Estimated by a model fitted to DFT

Task: estimate the ML-predicted HSE result for Y on O's site next to interstitial Li in cubic Y2O3 (Ia-3) (remark: shallow levels aren't counted).
Answer: transition level (6+/4+) above E$_v$ 2.03 eV

Task: estimate the ML-predicted HSE result for a Ca–Br defect pair (Ca$_{Ga}$–Br$_{O}$) in monoclinic gallium oxide (remark: shallow levels aren't counted).
Answer: double donor level (2+/+) above E$_v$ 0.42 eV

Task: estimate the ML-HSE result for a Cr–F defect pair (Cr$_{i}$–F$_{O}$) in polar orthorhombic hafnium oxide (Pca2$_1$, orthorhombic) (remark: shallow levels aren't counted).
Answer: triple acceptor level (2-/3-) above E$_v$ 5.5 eV

Q: What does ML-HSE give for a Fe–O defect pair (Fe$_{i}$–O$_{Ce}$) in cubic ceria (remark: shallow levels aren't counted)?
A: The donor level (+/0) above E$_v$ is 2.1 eV.